Machine-learning estimates, not calculations

| crystal | symmetry | case | functional | remark | result |
|---|---|---|---|---|---|
| bixbyite In2O3 | Ia-3 | complex of a Mo atom occupying an In site and S on the O site | estimated HSE06 | shallow levels aren't counted | transition level below conduction band (+2/+1) 0.49 eV |
| wurtzite GaN | - | nearest-neighbor pair of Si in place of one Ga atom and an I atom occupying a N site | ML-HSE06 | - | binding energy, neutral complex from neutral partners 0.29 eV |
| Cu2O | Pn-3m | Ge on interstitial sites carrying total charge +4, cuprite | ML-estimated HSE06 | - | migration barrier 0.93 eV |
| zinc-blende GaP | - | fluorine atom at an interstitial site next to interstitial nitrogen | ML-HSE06 | - | binding energy of the pair in charge state -1 0.56 eV |
| monoclinic HfO2 | P21/c | Se substituting for O next to La occupying one Hf site | ML-estimated HSE06 | - | binding energy evaluated at the conduction band's bottom 0.35 eV |
| wurtzite AlN | - | nearest-neighbor pair of S at a N site and a P_Al substitution | ML-HSE06 | - | energy released by the reaction P_Al(0) + S_N(+1) → P_Al–S_N(+1) 1.06 eV |
| monoclinic ZrO2 | - | nearest-neighbour pair of an extra O atom between lattice sites and one Cr atom in an interstitial position | estimated HSE06 | shallow levels aren't counted | (0/-1) level measured from the valence band maximum 3.34 eV |
| alpha-quartz SiO2 | P3221 | Al at a site normally held by Si immediately neighbouring one Li atom in an interstitial position | ML-estimated HSE06 | shallow levels aren't counted | +1/0 charge-state transition energy above the VBM 0.31 eV |
| hexagonal silicon carbide | P6₃mc | vanadium diffusing interstitially, 4H, q=0 | surrogate r2SCAN meta-GGA | - | migration barrier 2.68 eV |
| NiSi2 | - | vacancy-assisted Al on Si sites (with V_Si), fluorite-type | surrogate r2SCAN | - | kinetic barrier to long-range diffusion 1.77 eV |
| rutile TiO2 | - | nearest-neighbour configuration of N substituting for O and an interstitial Cr atom | ML-predicted HSE06 | - | charge-conserving binding energy for N_O(-1) + Cr_i(+1) → N_O–Cr_i(0) 0.3 eV |
| Ga2O3 | C2/m | interstitial Mo in the +6 charge state, β-phase | surrogate r2SCAN | - | diffusion barrier 1.99 eV |
| zinc-blende SiGe | - | O-on-Ge substitution with one B atom in place of a host Si atom as its nearest neighbour, an ordered alloy | surrogate HSE06 | shallow levels aren't counted | thermodynamic charge transition level (+1/0) from the valence band 0.67 eV |
| diamond cubic Si | Fd-3m | nearest-neighbour pair of substitutional Se on the Si site and the Ca_Si substitutional defect | ML-HSE06 | - | energy released by the reaction Ca_Si(0) + Se_Si(+2) → Ca_Si–Se_Si(+2) 1.65 eV |
| α-Al2O3 | R-3c | La on Al's site next to P on Al's site | ML-HSE06 | shallow levels aren't counted | ε(0/-2) above the valence band maximum 6.03 eV |
| HfSiO4 | I41/amd | C substituting for Hf paired with Sn at a Si site | surrogate HSE06 | - | E_B (neutral) 1.02 eV |
| rutile SnO2 | - | Nb_Sn-Si_Sn complex | estimated HSE06 | - | complex binding energy with E_F at the conduction band's bottom 0.23 eV |
| orthorhombic NiSi | - | Li on Ni moving with a neighbouring V_Ni | ML-predicted r2SCAN | - | energy barrier for diffusion (excluding formation) 2.37 eV |
| rutile GeO2 | - | complex formed by a vacancy on the O sublattice and a vanadium interstitial defect | ML-predicted HSE06 hybrid DFT | - | E_b for V(O)²⁺ + vanadium(i)³⁺ → (V(O)–vanadium(i))⁵⁺ (energy cost of separating the pair) -1.51 eV |
| Ni | - | As_Ni–V_Ni pair, fcc | ML-estimated r2SCAN | - | migration barrier 1.21 eV |
| hexagonal La2O3 | - | complex of an extra, interstitial fluorine atom and a lithium interstitial | ML-predicted HSE06 | - | binding energy with the Fermi level at mid-gap 0.45 eV |
| HfZrO4 | Pc | As on Hf's site next to Ta on Zr's site, an ordered alloy | ML-HSE06 | shallow levels aren't counted | position of the +2/0 level above the VBM 3.31 eV |
| cubic BAs | F-43m | Ta on the B site beside K replacing a B atom | ML-predicted HSE06 | - | pair binding energy (K_B(-2) + Ta_B(+1) → K_B–Ta_B(-1)) 0.96 eV |
| wurtzite BeO | - | interstitial Ru atoms in charge state +2 | estimated r2SCAN | - | diffusion barrier 2.51 eV |
| 2H-WSe2 | P63/mmc | Cu on W's site next to Si on Se's site | ML-HSE06 | - | stabilization energy of the pair in Cu_W(-1) + Si_Se(-1) → Cu_W–Si_Se(-2) 0.63 eV |
| zinc-blende ZnTe | - | +1 state of S on interstitial sites | ML-r2SCAN | - | rate-limiting migration barrier 0.62 eV |
| zinc-blende BN | - | C on N's site next to Y on B's site | surrogate HSE06 | - | binding energy (Fermi level at the valence band's top) 1.62 eV |
| diamond-cubic Ge | Fd-3m | complex of Te at a Ge site and a Ge vacancy | estimated HSE06 | shallow levels aren't counted | transition level for 0/-1 relative to the VBM 0.23 eV |
| rhombohedral LaAlO3 | R-3c | Mn on Al's site next to Ti on Al's site | estimated HSE06 | - | pair binding energy at total charge +2 0 eV |
| zinc-blende ZnS | F-43m | one N atom in place of a host S atom and the S monovacancy side by side | ML-HSE06 | shallow levels aren't counted | ε(+1/-1) measured down from the conduction band edge 1.38 eV |
| MgO | Fm-3m | Sc at a site normally held by Mg in the first coordination shell of the H interstitial | ML-HSE06 | - | association energy for Sc_Mg(+1) + H_i(-1) → Sc_Mg–H_i(0) 1.13 eV |
| Si3N4 | - | Sb_i^0, β-phase | estimated HSE06 | - | migration energy 0.24 eV |